Surrogate-model predictions

## K (110) on a PdCoO2 (01−12) (delafossite type) substrate
surrogate r²SCAN+rVV10 results
remark: this method has passed no lab check, and failed one on pairs that react
work of separation: 1.2 J/m²

## α-Pt2Si (101) on orthorhombic YGe3 (021)
surrogate r²SCAN+rVV10 results
work of separation: 2.3 J/m²

## trigonal Co2AlSi2 (0001) on CrB-type NiB (010)
surrogate r²SCAN+rVV10 results
work of separation: 2.7 J/m²

## Pb (111) on a CoSi (001) (FeSi type) substrate
surrogate r²SCAN+rVV10 results
remark: this method has passed no lab check, and failed one on pairs that react
work of separation: 1.6 J/m²

## Cmcm SrSn(111) on I-42d ZnCN2(110)
surrogate r²SCAN+rVV10 results
remark: this method failed a lab check: work of separation
work of separation: 0.7 J/m²

## cubic TiC (100) on hexagonal MoSe2 (0001)
surrogate r²SCAN+rVV10 results
remark: this method failed a lab check: work of separation
work of separation: 0.4 J/m²

## P-6m2 LiPd(0001) on F-43m ZnSe(110)
surrogate r²SCAN+rVV10 results
remark: this method failed a lab check: work of separation
work of separation: 1.2 J/m²

## orthorhombic IrSi (011) on cubic TmMg (110)
surrogate r²SCAN+rVV10 results
work of separation: 3.6 J/m²